Estimates, from a fitted model

# ML-estimated melting point [K]; ML-estimated thermal conductivity [W/(m K)]; ML-estimated Debye temperature [K]; ML-estimated bulk modulus [GPa]
YbRh₂Pt 2000, 33.7, 260, 190
Sm₂Ge₂O₇ 1800, 2.56, 440, 140
KPd₂ 1300, 33.2, 230, 79
KBi 820, 4.20, 130, 17
Rb₂Zn₃Te₄ 1100, 0.87, 160, 23
ZrCr₂O₈ 1200, 3.86, 370, 53
Zr₃Sb₇ 1600, 6.7, 280, 90
MgAu₂ 1300, 129, 190, 110
Bi₂Rh₃SCd 1100, 13.4, 210, 100
InCl3 (R-3c) 720, 1.73, 180, 13
CrSeF7 570, 1.43, 260, 16
BaKF3 1300, 2.42, 280, 40
LiCu3F7 990, 2.15, 370, 57
K₀.₂Cs₀.₈Br 880, 0.68, 140, 15
Ba₃In 1000, 2.16, 130, 15
Na₂SrGeO₄ 1700, 2.71, 410, 69
ZrAu 1900, 36.9, 270, 140
Na₂Sn₂O₇ 1300, 4.54, 390, 74
Ag2Cs 710, 19.9, 120, 20
LaMn₃ 1300, 3.40, 260, 61
CrCoCu 1400, 26.7, 440, 160
LiLa0.9Nd0.1Te2 (R-3m) 1500, 1.10, 200, 34
RbHgCl₃ 630, 0.84, 160, 26
Ni₃B₂ 1400, 26.2, 530, 230